ML estimates for possibly hypothetical materials

## Sc3CoC4/InGaP2 (110) contact
ML-r2SCAN results
specific interfacial energy: -0.16 J m-2

## VIr3/Si (001) contact
ML-r2SCAN results
specific interfacial energy: -0.12 J m-2

## Ta2Tl2V10Pd3Se24 (C2/m), V on Se's site
ML-HSE06 results
remark: further charges may be stable
(+1/0) level relative to the valence band maximum: 0.62 eV

## ZrNF (R-3m)
ML-r²SCAN+rVV10 results
remark: without LO-TO splitting
highest optical phonon frequency at Γ: 690 cm⁻¹

## CuAl2 (101) on Ba2ZnBi2 (010)
ML-r²SCAN+rVV10 with HSE06 band edges results
remark: this method failed a lab check
n-type Schottky barrier: 0.12 eV

## Sr2ScPaO6 (P21/c), N on O's site, in the growth that favours it most
ML-r²SCAN with HSE06 band edges results
remark: further charges may be stable
defect formation energy with E_F halfway between the VBM and CBM: 1.75 eV

## Y2CdGa3Ge (P-3m1), (10-18) surface plane
ML-r2SCAN results
WF: 3.98 eV

## Ca2Pd (I4/mcm)
ML-r2SCAN results
α_V/3 at 300 K: 16.3 10⁻⁶/K

## NiCd3F8 (Pm-3m)
ML-r2SCAN results
predicted band gap: 2.77 eV

## tetragonal YSi2 (001) on cubic ZnS (111)A
ML-r²SCAN+rVV10 with HSE06 band edges results
remark: this method failed a lab check
n-type Schottky barrier: 1.66 eV

## junction between β-Al1.25In0.25Ga0.5O3 and β-(Al0.125Ga0.875)2O3, strained to β-Al1.5In0.5O3 (−201)
an ML model of a dielectric-dependent hybrid with spin–orbit coupling results
remark: this method failed a lab check
VBO (first layer relative to the second layer): -0.11 eV

## HgGe2Te2S2 (R-3m), (10-14) surface plane
an ML model of the study of adsorption in HSE06+D4 (starting from r²SCAN+rVV10's structures) results
adsorption energy ΔE_H calculated with HSE06+D4: -0.06 eV

## CaMgPoGeO6 (R-3)
ML-r2SCAN results
low-frequency dielectric constant: 20.5

## Bi2WO6 (Pmn21), Bi and W on each other's sites, charge: 0
ML-r2SCAN results
swap energy ΔE_swap for two nearby atoms: 2.07 eV

## SrPtInGa (R3m)
ML-r2SCAN results
E_form: -0.75 eV/atom

## CsK3Rb8I8Br4 (I4/mmm)
ML-HSE06 results
predicted band gap: 4.82 eV

## SrNb7O9 (R-3)
ML-r2SCAN results
predicted band gap: 0.00 eV

## Eu6Si4Te14Ir2Se7 (P1)
ML-r2SCAN results
predicted band gap: 0.00 eV

## junction between GaAsSb (81.25% Sb) and InGaSb (25% In), strained to InP (001)
ML-HSE06 with spin–orbit coupling results
remark: this method failed a lab check
CBO (second layer relative to the first layer): 0.01 eV

## amorphous B0.8Mg0.2O1.2N0.13 on Ge7Sn
ML-r²SCAN with hybrid band edges results
remark: a learned potential made the glass; this method failed a lab check
electron tunneling barrier: 4.44 eV

## NiAl(110) on Li2SiO3(100) (lithium metasilicate structure)
ML-r²SCAN+rVV10 results
remark: this method failed a lab check
separation work: 0.50 J m-2

## Y4GaNi10B2 (Pm-3m)
ML-r2SCAN results
bulk elastic modulus: 140 GPa

## AgLiNdCuOSeS (Pmmn)
ML-r²SCAN+rVV10 results
remark: 4f levels left out
predicted band gap: 1.44 eV

## SiC2N4 (100)/NdOBr (001)
ML-r²SCAN+rVV10 with HSE06 band edges results
remark: 4f levels left out
VBO (film relative to the substrate): 0.28 eV